ML estimates for real and hypothetical materials (not first-principles results)

Compound; Space group; System; Method; Remark; Result
NdS2(100) covered by BaO2(001); -; -; ML-r2SCAN+rVV10; this method failed a lab check; interfacial work of separation 0.5 J m⁻²
V contact to 6H-SiC(000-1); -; -; ML-r2SCAN with HSE06 band edges; this method failed a lab check; Schottky barrier to the conduction band 0.8 eV
orthorhombic Pt2Cu3Zn(511) surface; Cmmm, #65; -; ML-r²SCAN; -; E_surf 1.7 J m⁻²
Rh2FePt; Fm-3m; (110) surface; an ML model of the study of adsorption in HSE06 (starting from r2SCAN's structures); -; H adsorption energy (HSE06) -0.7 eV
Sr2LuTaO6; P-1; -; ML-r²SCAN; -; static dielectric constant κ 28
monoclinic Sr3Si2As4; C2/c, #15; Te substituting for As (TeAs); ML-r2SCAN+rVV10 with HSE06 band edges; further charges may be stable; (+1/0) level relative to the valence band maximum 1.5 eV
orthorhombic Sr2Al5Ge(113) surface; Fmmm, #69; -; ML-r²SCAN; -; E_surf 0.8 J m⁻²
Ti4AtBrCl6; P3m1; -; ML-r2SCAN+U+rVV10; -; hole effective mass mh* 6 m0